Machine-learning estimates, not calculations

- 4H-SiC (P63mc), nitrogen replacing a carbon atom paired with strontium on the carbon site: estimated HSE06 (remark: shallow levels aren't counted) ε(+1/0) above the valence band maximum 1.53 eV
- zinc-blende InP (F-43m), one Mo atom in place of a host In atom next to substitutional C on the In site: ML-HSE06 binding energy (positive if they attract) (C_In(+1) + Mo_In(0) → C_In–Mo_In(+1)) 0.38 eV
- ceria (CeO2) (Fm-3m), W-on-Ce substitution with substitutional Si on the Ce site as its nearest neighbour: surrogate HSE06 Fermi-level-dependent binding energy at mid-gap 0.55 eV
- BN (F-43m), S at a N site paired with a Mn_i interstitial: ML-predicted HSE06 (remark: shallow levels aren't counted) transition level above valence band (+2/+1) 3.01 eV
- Si2N2O (Cmc21), nearest-neighbor pair of a lithium atom at an interstitial site and a V_O vacancy: ML-HSE06 binding energy (positive if they attract) (between neutral defects) 2.3 eV
- ZrO2, interstitial Fe atom, q = +1, tetragonal: estimated HSE06 hopping barrier for long-range diffusion 1.92 eV
- monoclinic HfO2, In on Hf's site next to Nb on Hf's site: estimated HSE06 binding energy of the pair in charge state -1 0.07 eV
- hexagonal La2O3, V_O-C_i pair: surrogate HSE06 (remark: shallow levels aren't counted) ε(-1/-2) above the valence band maximum 4.73 eV
- zinc-blende CdTe (F-43m), Br on the Te sublattice with the Te monovacancy as its nearest neighbour: ML-predicted HSE06 complex binding energy for total charge +1 0.28 eV
- GaP, C_P with a neighbouring V_P in the +2 charge state, zinc-blende: ML-predicted HSE06 migration energy 2.46 eV
- beta-Ga2O3 (C2/m), La_Ga-Y_Ga complex: estimated HSE06 (remark: shallow levels aren't counted) location of ε(+1/0) above the valence band edge 0.58 eV
- Hf0.5Zr0.5O2 in hafnia's polar orthorhombic form, with Hf and Zr in alternate (001) planes, gallium at a zirconium site paired with substitutional lanthanum on the hafnium sublattice: ML-predicted HSE06 reaction energy gain for Ga_Zr(-1) + La_Hf(-1) → Ga_Zr–La_Hf(-2) 0.13 eV
- CoSi2 (Fm-3m), Zn_Si–V_Si complex, fluorite-type: surrogate r2SCAN rate-limiting migration barrier 1.79 eV
- rutile GeO2, Al on Ge's site next to Te on O's site: ML-predicted HSE06 binding energy (positive if they attract) (between neutral defects) 1.77 eV
- zinc-blende ZnS, Ge on interstitial sites with charge 0: ML-predicted HSE06 kinetic barrier to long-range diffusion 0.82 eV
- GaN (P63mc), Zr migration by the interstitial mechanism, wurtzite, charge +2: estimated HSE06 migration barrier 1.79 eV